Surrogate-model predictions for materials that may not exist.

Task: estimate the ML-DFT-HSE06 result for the (010) surface of orthorhombic ZrAl2O5 (space group Cmcm, No. 63) (from the bulk band edges).
Answer: E_vac − E_VBM 9.11 eV

Task: estimate the ML-r2SCAN+rVV10 result for monoclinic YRbO2 (space group P21/m, No. 11).
Answer: formation enthalpy -2.98 eV per atom

Q: What does ML-r2SCAN+rVV10 give for Mg2NF(001) grown on LaSF(001) (remark: this method failed a lab check)?
A: The work of separation per unit area is 0.72 J/m².

Task: estimate the ML-DFT-r2SCAN result for the (130) surface of orthorhombic InV3N (space group Cmcm, No. 63).
Answer: workfunction 4.18 eV

Q: What does ML-DFT-HSE06 give for trigonal Sn3TeSe2 (space group P-3m1, No. 164)?
A: The predicted E_g is 0.00 eV.

Q: What does ML-r2SCAN+rVV10 give for Pt(111) grown on SrCaSi(001) (remark: this method failed a lab check)?
A: The work of separation per unit area is 3.07 J/m².

Q: What does ML-r2SCAN+rVV10 with HSE06 band edges give for the SrMg2Bi2(0001)/TlI(010) heterointerface?
A: The barrier height for holes going from the film to the substrate is 2.04 eV.

Task: estimate the ML-r2SCAN+U result for orthorhombic Zn2CuF6 (space group Pnnm, No. 58).
Answer: electron band mass 29 m_e

Task: estimate the ML-r2SCAN+rVV10 with HSE06 band edges result for a Nb(100) contact on Rb2S(110), fit 3 (remark: this method failed a lab check).
Answer: E_c − E_F at the interface 0.28 eV

Q: What does ML-DFT-HSE06 give for a-Ge20Te17S63 (remark: a learned potential made the glass)?
A: The predicted bandgap without tail states is 2.44 eV.

Q: What does ML-DFT-HSE06 give for the (110) surface of Lu2IrO6 (space group P42/mnm) (from the bulk band edges)?
A: The E_vac − E_VBM is 7.53 eV.

Q: What does ML-DFT-r2SCAN give for AlRu/a-SiO2 (remark: a learned potential made the glass)?
A: The work of separation with slabs frozen at the interface geometry is 0.94 J/m².

Q: What does ML-DFT-r2SCAN give for the (02-21) surface of rhombohedral Zn9Ir2Mn (space group R-3m, No. 166)?
A: The workfunction is 4.40 eV.

Q: What does ML-r2SCAN with hybrid band edges give for the 4H-SiC/a-Si0.8Hf0.2O1.45N0.36 interface (remark: a learned potential made the glass; this method failed a lab check)?
A: The barrier height for electrons going from the semiconductor to the insulator is 2.14 eV.

Q: What does ML-DFT-r2SCAN give for orthorhombic CoPS4 (space group Cmmm, No. 65)?
A: The modulus of rigidity (G) is 30.1 GPa.

Q: What does ML-DFT-r2SCAN give for the WGe2/GaAs(110) interface?
A: The interface energy E_int is 1.26 J/m².